# Neural-network predictions for possibly hypothetical materials (not simulated directly)

Compound, Space group, Method, Remark, Estimated onset above band gap [eV]
C6H11AlCl2O, P-1, ML-r²SCAN+rVV10 shifted to the HSE06 gap, -, 0.182
praseodymium molybdenum oxide (PrMoO4), "Cmmm, #65", ML-r²SCAN+U shifted to the HSE06 gap, 4f levels left out, 0.856
Sc3WO8, P-1, ML-r²SCAN shifted to the HSE06 gap, -, 0.092
rubidium lithium iridium oxide (RbLi2IrO2), "Pnnm, #58", ML-r²SCAN shifted to the HSE06 gap with spin–orbit coupling, -, 0.152
Ba10Ra5Bi6S3O3, "P4/mmm, #123", ML-r²SCAN+rVV10 shifted to the HSE06 gap, -, 0.142
strontium platinum tin oxide (Sr7PtSn8O24), "P4/mmm, #123", ML-r²SCAN shifted to the HSE06 gap, -, 1.216
CsUSbO6, Imma, ML-r²SCAN shifted to the HSE06 gap, -, 0.468
ordered Mg0.5Zn0.5Te, "Pmn2_1, #31", ML-r²SCAN+rVV10 shifted to the HSE06 gap, -, 0.088
calcium molybdenum oxide (Ca2MoO6), "P4_2/mnm, #136", ML-r²SCAN shifted to the HSE06 gap, -, 0.207
K3FeSiO4(CO3), "P-1, #2", ML-r²SCAN+U shifted to the HSE06 gap, -, 0.080
Cu3HfO2(PO4)2, "P2_1/m, #11", ML-r²SCAN shifted to the HSE06 gap, -, 0.066
KInP4Te12, "P-1, #2", ML-r²SCAN+U shifted to the HSE06 gap, -, 0.132
TiLiMoF7, P21/c, ML-r²SCAN+U shifted to the HSE06 gap, -, 0.121
BaSb2S4, "P2_1/c, #14", ML-r²SCAN+rVV10 shifted to the HSE06 gap, -, 0.181
C8H20F6N4O6PRh2, "P-1, #2", ML-r²SCAN+rVV10 shifted to the HSE06 gap, -, 0.043
cesium lanthanum hafnium selenide (Cs3La3HfSe8), "R-3m, #166", ML-r²SCAN+rVV10 shifted to the HSE06 gap, -, 0.198
NaH2AsO4, "P2_1/c, #14", ML-r²SCAN shifted to the HSE06 gap, -, 0.327
Pr2OSe2, P21/c, ML-r²SCAN shifted to the HSE06 gap with spin–orbit coupling, 4f levels left out, 0.175
C14H12Br4, "P-1, #2", ML-r²SCAN+rVV10 shifted to the HSE06 gap, -, 0.109
C6H12ClFeTiO5, "Cc, #9", ML-r²SCAN+rVV10 shifted to the HSE06 gap, -, 0.024
lithium strontium copper oxide (LiSrCuO2), "C2/c, #15", ML-r²SCAN shifted to the HSE06 gap, -, 0.175
Sr2MgTeO6, I4/m, ML-r²SCAN+U shifted to the HSE06 gap, -, 0.681
rubidium lead selenide (Rb2PbSe3), "Cmc2_1, #36", ML-r²SCAN shifted to the HSE06 gap, -, 0.102
C6H9NO7S, P-1, ML-r²SCAN shifted to the HSE06 gap, -, 0.039
KH3F4, "R-3c, #167", ML-r²SCAN shifted to the HSE06 gap, -, 0.227
Pd3(TeO3)2F2, "C2/m, #12", ML-r²SCAN+rVV10 shifted to the HSE06 gap, -, 0.386
Dy3As3H4S12O2, "P2_1, #4", ML-r²SCAN shifted to the HSE06 gap, 4f levels left out, 0.147
Ca2(O2)Br3, "C2/m, #12", ML-r²SCAN+rVV10 shifted to the HSE06 gap, -, 0.147
C4H12AuN, "P4/nmm, #129", ML-r²SCAN+rVV10 shifted to the HSE06 gap, -, 0.050
Ga2SnGeBi2O10, "Pbca, #61", ML-r²SCAN shifted to the HSE06 gap, -, 0.382
ordered LaBr2.5Cl0.5, "Pm, #6", ML-r²SCAN+rVV10 shifted to the HSE06 gap, -, 0.150
Ge14H16O4S, "P-1, #2", ML-r²SCAN+rVV10 shifted to the HSE06 gap, -, 0.131